Estimates, from a fitted model

# ML-estimated second-order elastic constant C12 [GPa]; ML-estimated characteristic Debye temperature [K]; ML-estimated bulk modulus [GPa]; ML-estimated highest optical phonon frequency [cm⁻¹]; ML-estimated formation enthalpy [eV/atom]
CaIF = 18 207 24.4 343 -3.0
Be2CO4 = 67 731 96 1682 -2.4
Dy2Se3 = 39 235 71 210 -2.1
Sr3N2O6 = 32 313 47.4 1188 -1.9
Mo0.3S0.7 = 53 303 47.3 490 -0.9
Mo3Sb3.7Te3.3 = 60 274 93 272 -0.22
Ti8C7 = 110 924 239 608 -1.0
LiLa3V10O30 = 53 348 71 995 -2.7